Surrogate-model predictions

monoclinic gallia, pair made of a cadmium dopant on a gallium site and a sulfur dopant on an oxygen site (Cd_Ga–S_O)
functional: ML-estimated HSE06 hybrid DFT
E_b (> 0 is attractive) for neutral pair from neutral constituents: 0.88 eV

ferroelectric orthorhombic hafnium dioxide, pair made of a tellurium dopant on an oxygen site and an interstitial lithium atom (Te_O–Liᵢ)
functional: ML-HSE06 hybrid DFT
E_b (> 0 is attractive) for neutral pair from neutral constituents: 0.47 eV

ordered Hf₀.₅Zr₀.₅O₂ (Pc, no. 7), zirconium divacancy (v_Zr–v_Zr), compositionally ordered alloy
functional: ML-estimated HSE06 hybrid DFT
E_b (> 0 is attractive) for v_Zr⁰ + v_Zr⁰ ⇌ (v_Zr-v_Zr)⁰: 1.46 eV

antiferrodistortive strontium titanium oxide, pair made of a gallium dopant on a strontium site and a tantalum dopant on a strontium site (Ga_Sr–Ta_Sr)
functional: estimated HSE06 hybrid DFT
E_b (> 0 is attractive) for E_F at midgap: 0.16 eV

periclase (magnesia), pair made of a lithium dopant on a magnesium site and a sulfur dopant on an oxygen site (Li_Mg–S_O)
functional: ML-predicted HSE06 hybrid DFT
E_b (> 0 is attractive) for Li_Mg⁻¹ + S_O⁺¹ ⇌ (Li_Mg-S_O)⁰: 1.14 eV

2H-tungsten diselenide, pair made of an indium dopant on a tungsten site and a zinc dopant on a tungsten site (In_W–Zn_W)
functional: ML-HSE06 hybrid DFT
E_b (> 0 is attractive) for E_F at the CBM: -1.48 eV

4H-SiC (P63mc), F on C's site next to Sc on C's site
functional: ML-estimated HSE06 hybrid DFT
remark: shallow levels aren't counted
(+3/+2) level's depth below the conduction band minimum: 2.88 eV

α-Al2O3 (R-3c), S on O's site next to interstitial Fe
functional: estimated HSE06 hybrid DFT
remark: shallow levels aren't counted
(+4/+3) level relative to the valence band maximum: 0.64 eV

diamond cubic Si (Fd-3m), Mg on Si's site next to interstitial Si
functional: ML-predicted HSE06 hybrid DFT
E_b (> 0 is attractive) for neutral pair from neutral constituents: 3.69 eV

zinc-blende gallium(III) arsenide, pair made of a tin dopant on a gallium site and an interstitial nickel atom (Sn_Ga–Niᵢ)
functional: estimated HSE06 hybrid DFT
E_b (> 0 is attractive) for neutral pair from neutral constituents: 0.04 eV

wurtzite aluminum nitride, pair made of an aluminum-on-nitrogen antisite and an interstitial cobalt atom (Al_N–Coᵢ)
functional: ML-predicted HSE06 hybrid DFT
remark: shallow levels aren't counted
(+4/+3) level relative to the valence band maximum: 1.32 eV

B4 zinc(II) oxide, pair made of a magnesium dopant on a zinc site and an interstitial cobalt atom (Mg_Zn–Coᵢ)
functional: estimated HSE06 hybrid DFT
E_b (> 0 is attractive) for Mg_Zn⁰ + Coᵢ⁺¹ ⇌ (Mg_Zn-Coᵢ)⁺¹: -0.02 eV

diamond-cubic Ge (Fd-3m), Au on Ge's site next to F on Ge's site
functional: ML-estimated HSE06 hybrid DFT
remark: shallow levels aren't counted
(+1/0) level's depth below the conduction band minimum: 0.46 eV

IGZO (P2/m, no. 10), pair made of a silicon dopant on an oxygen site and a missing zinc atom (Si_O–v_Zn), compositionally ordered alloy
functional: ML-HSE06 hybrid DFT
E_b (> 0 is attractive) for neutral pair from neutral constituents: 5.07 eV

sinoite (disilicon dinitride oxide), pair made of a boron dopant on a silicon site and a phosphorus dopant on an oxygen site (B_Si–P_O)
functional: surrogate HSE06 hybrid DFT
remark: shallow levels aren't counted
(+1/0) level's depth below the conduction band minimum: 5 eV

zinc-blende gallium(III) phosphide (F-43m, no. 216), pair made of a hafnium dopant on a gallium site and a nitrogen dopant on a phosphorus site (Hf_Ga–N_P)
functional: ML-predicted HSE06 hybrid DFT
remark: shallow levels aren't counted
(+1/0) level relative to the valence band maximum: 2.06 eV